The following values are all machine-learning estimates of the named functional's results, rather than calculations or measurements. Some random noise has been added.

If you need the pairwise binding energy for zinc-blende GaP with one Ti atom in an interstitial position sitting right next to Te occupying one P site (remark: all defects neutral), estimated HSE06 gives -0.1 eV.
Our estimated HSE06 estimate of the neutral-pair binding energy for Nb at an interstitial site next to the Nb_i defect in bulk 2H-WSe2 is 2.2 eV.
For reference, the estimated HSE06 complex binding energy (sum of the two neutral formation energies minus that of the neutral pair) for one Sc atom in place of a host Si atom directly beside the Zn-on-Si substitution in SiGe is 0.59 eV.
For Cu(111) on Fe2P-type Pd2Si(0001) with 5.5 atoms of B per square nanometre trapped beneath the film (remark: this method has passed no lab check, and failed one on pairs that react), the estimated r2SCAN+rVV10 work of separation (relaxed, with the impurity staying on whichever surface gives the lower energy) is 3.4 J/m².
The predicted incremental binding energy (separate cluster and interstitial minus the combined complex, all neutral) for the defect in germanium made by adding the Pd interstitial to the Al3V cluster, using estimated HSE06, is 3.4 eV.
Q: What is the estimated HSE06 interstitial detachment energy (cost of moving the added interstitial far from the cluster, all species neutral) for an extra Au atom between lattice sites added to a vacancy with four Be on neighbouring lattice sites in germanium? A: 4.2 eV.
The value we adopt for the estimated HSE06 pair binding energy (neutral charge states, negative if unbound) of a single Nb interstitial with the Be_Si substitutional defect as its nearest neighbour in silicon is about 2.5 eV.
The neutral-pair binding energy (positive when the pair is more stable than its separate neutral parts) that estimated HSE06 assigns to the Cl interstitial with H substituting for As as its nearest neighbour in BAs is 5.1 eV.
Next is the nearest-neighbour configuration of the Na_i defect and a substitutional Sr atom in germanium, where estimated HSE06 puts the binding energy (energy released when two neutral defects form a neutral pair) at about 1.96 eV.
